Estimates for ideal, clean interfaces

tetragonal dinickel boride (110) on top of tetragonal thallium indium ditelluride (110) | ML-estimated r2SCAN+rVV10 (remark: this method failed a lab check: work of separation) | separation work: 2.24 J/m2
cubic scandium oxide (100) on top of cubic lead selenide (100) | ML-estimated r2SCAN+rVV10 | separation work: 1.11 J/m2